ML estimates for real and hypothetical materials (not first-principles results).

When cubic YN(100) on top of trigonal Si₃N₄(10-10), lattice match 2 is calculated with ML-r2SCAN+rVV10, the shortest distance across is 1.71 Å. When trigonal La₂O₂S(0001) on top of trigonal Ta₂C(10-10) is calculated with ML-r2SCAN+rVV10, the shortest distance across is 2.02 Å. We ran ML-r2SCAN+rVV10 on F-43m LiZnN(110) on Fm-3m LiF(100) and found that its shortest distance across is 1.99 Å. When orthorhombic Zr₃AlN(001) on top of orthorhombic Ag₂SiO₃(011) is calculated with ML-r2SCAN+rVV10, the shortest distance across is 1.99 Å. When R-3m PdCoO2(0001) on P63mc GaN(11-20) is calculated with ML-r2SCAN+rVV10, the shortest distance across is 2.06 Å. When hexagonal Sr(0001) on top of tetragonal AlInP₂(001) [zincblende (100)] is calculated with ML-r2SCAN+rVV10, the shortest distance across is 2.97 Å. We ran ML-r2SCAN+rVV10 on orthorhombic GeS(100) on top of B1 KI(100) and found that its shortest distance across is 3.46 Å. When tetragonal HfH₂(101) on top of orthorhombic MgGeN₂(010) is calculated with ML-r2SCAN+rVV10, the shortest distance across is 1.92 Å. We ran ML-r2SCAN+rVV10 on trigonal Ag₂F(10-10) on top of hexagonal MoTe₂(0001) and found that its shortest distance across is 2.79 Å. We ran ML-r2SCAN+rVV10 on F-43m TiPtGe(110) on P4/mmm Ba2Nb5O9(001) and found that its shortest distance across is 2.00 Å. We ran ML-r2SCAN+rVV10 on cubic MgS(100) on top of cubic Mg₃NF₃(100) and found that its shortest distance across is 2.17 Å. When rhombohedral NiS(11-20) on top of cubic Si(100) is calculated with ML-r2SCAN+rVV10, the shortest distance across is 2.16 Å. We ran ML-r2SCAN+rVV10 on cubic HgF₂(111) on top of tetragonal Ti₂N(111) and found that its shortest distance across is 1.93 Å. We ran ML-r2SCAN+rVV10 on monoclinic CuAl(11-2) on top of rhombohedral AlF₃(10-14) and found that its shortest distance across is 1.80 Å. When P63/mcm Zr5Ge3(10-10) on P42/mnm SnO2(100) is calculated with ML-r2SCAN+rVV10, the shortest distance across is 2.01 Å. When P6/mmm AlB2(0001) on F-43m InP(111)B is calculated with ML-r2SCAN+rVV10, the shortest distance across is 2.18 Å. When monoclinic As₂Te₃(201) on top of cubic NaBr(110) is calculated with ML-r2SCAN+rVV10, the shortest distance across is 3.25 Å. We ran ML-r2SCAN+rVV10 on Fm-3m BaS(100) on P63/mmc TlInS2(0001) and found that its shortest distance across is 3.30 Å. When Fd-3m SrPd2(100) on Pm-3n V3Si(100) is calculated with ML-r2SCAN+rVV10, the shortest distance across is 2.39 Å. When body-centered cubic Li(110) on top of Cu₂MgGeTe₄(001) (I-42m) is calculated with ML-r2SCAN+rVV10, the shortest distance across is 2.56 Å. We ran ML-r2SCAN+rVV10 on fcc Ni(110) on top of 4H SiC(11-20) and found that its shortest distance across is 1.94 Å. When TaN(10-10) (P-6m2) on top of chalcopyrite CuAlTe₂(001) is calculated with ML-r2SCAN+rVV10, the shortest distance across is 2.52 Å. We ran ML-r2SCAN+rVV10 on I-42d AgInSe2(101) on Pnma CaH2(011), fit 2 and found that its shortest distance across is 1.76 Å. We ran ML-r2SCAN+rVV10 on cubic LaTe(100) on top of HfO₂(001) (Pbca) and found that its shortest distance across is 2.34 Å. We ran ML-r2SCAN+rVV10 on hexagonal Mg(0001) on top of rhombohedral B₆As(0001) and found that its shortest distance across is 2.32 Å. When orthorhombic Nb₃B₄(001) on top of trigonal AlPO₄(10-10) is calculated with ML-r2SCAN+rVV10, the shortest distance across is 2.09 Å. When F-43m ZnTe(110) on I41/amd HfSiO4(110) is calculated with ML-r2SCAN+rVV10, the shortest distance across is 2.09 Å. We ran ML-r2SCAN+rVV10 on P21/m Nb2Se3(10-1) on R3m NiS(11-20) and found that its shortest distance across is 2.47 Å. When tetragonal Sn(100) on top of hexagonal Hf(0001) is calculated with ML-r2SCAN+rVV10, the shortest distance across is 2.95 Å. When cubic InSb(110) on top of α-W(111), lattice match 4 is calculated with ML-r2SCAN+rVV10, the shortest distance across is 2.65 Å. When hexagonal YB₂(10-11) on top of orthorhombic Ca₂Ge(001) is calculated with ML-r2SCAN+rVV10, the shortest distance across is 2.27 Å. When Cu3Au-type VIr₃(100) on top of hexagonal Mg(0001) is calculated with ML-r2SCAN+rVV10, the shortest distance across is 2.62 Å.